Estimates from a network trained on simulations for materials that may not exist

At the ML-r2SCAN meta-GGA level, NiRh2Cu6 (space group No. 59) shows a DOS(E_F) of 0.67 per eV per atom.